Estimates, from a fitted model

Columns: ML-estimated band gap [eV]; ML-estimated characteristic Debye temperature [kelvins]
Cu3AsO5F 2.70 400
Ce0.2La0.8Cd3P3 (cerium lanthanum cadmium phosphide) 0.71 270
Sn2SbS1.57Se0.43I3 1.55 150
Re3Se0.2S3.8Cl 1.74 190
KNb0.87Ta0.13O3 (potassium niobium tantalum oxide) [Amm2, no. 38] 3.34 440
MnOs0.35Pt0.65O3 0.88 380
Ca2ZnAs2 (calcium zinc arsenide) 1.49 330
ZrNa2HgS4 (zirconium sodium mercury sulfide) 2.54 240
HfSc2Se5 (hafnium scandium selenide) 0.93 250
LaBi0.92Sb0.08Fe2O6 2.05 390
InV4Se8 (indium vanadium selenide) 0.18 260
P2Pt3S8 2.09 180
Ge3V2O8 1.81 480
SrNdGaS4 (strontium neodymium gallium sulfide) 3.11 280
Co2PHO5 4.00 430
KCu2Bi0.85Sc0.15S3 1.39 230
SbCl4.5Sc0.5 3.64 170
Ag0.9Na0.1Br (silver sodium bromide) 2.37 140
AgRu0.5Rh0.5GeS4 1.13 280
TiZnB2O6 3.80 640
SrGdO2Br 5.14 280
Hg4As2Br3 1.63 130
ScCu0.94Ba0.06Ca0.05O2 3.68 450
Ga0.2Al0.8N 5.32 850